Approximate values from a learned model for known or invented materials (not simulated directly).

Task: estimate the ML-r2SCANh result for MgBeSi4HgAs in P41.
Answer: electronic permittivity 12.1

Q: What does ML-r2SCAN give for Ca3BeS4 in P4/mmm?
A: The electronic permittivity is 4.78.

Q: What does ML-r2SCAN give for SrTi(BO3)2 in R-3?
A: The electronic permittivity by r2SCAN is 3.70.

Task: estimate the ML-r2SCAN and r2SCAN+rVV10 result for ZnWSeO6 in P21212.
Answer: electronic permittivity 4.18

Q: What does ML-HSE06 give for LuGa3O6 in Pna2_1?
A: The electronic permittivity is 3.69.

Task: estimate the ML-r2SCAN result for ordered Cs0.5Li0.5MgI1.5Br0.5Cl in P1.
Answer: electronic permittivity by r2SCAN 3.07

Q: What does ML-r2SCAN+U and PBEsol+U give for iron(III) oxyhydroxide in R3m?
A: The electronic permittivity is 5.42.

Task: estimate the ML-r2SCAN0 result for Rb2HoF5 in Pnma.
Answer: electronic permittivity 2.04

Task: estimate the ML-HSE06 result for β-sodium aluminum dioxide.
Answer: electronic permittivity 2.43

Task: estimate the ML-r2SCAN result for Mg2Sn2NP3 in C2.
Answer: electronic permittivity 8.1

Q: What does ML-r2SCAN and HSE06 give for CrSc4N6 in P4_2/mnm?
A: The electronic permittivity is 9.2.

Task: estimate the ML-HSE06 result for Fe17V2O4(PO4)11 in P1.
Answer: electronic permittivity 3.34

Task: estimate the ML-HSE06 result for dirubidium tungstate in Pnma.
Answer: electronic permittivity 2.50

Task: estimate the ML-HSE06 result for MgZnH12I4N4 in Pnma.
Answer: electronic permittivity 3.10

Q: What does ML-r2SCAN+U and HSE06 give for Mg2CuP2Os2O8F14 in P1?
A: The electronic permittivity is 2.43.

Task: estimate the ML-HSE06 result for Lu2Mo3O12 in C2/c.
Answer: electronic permittivity 3.94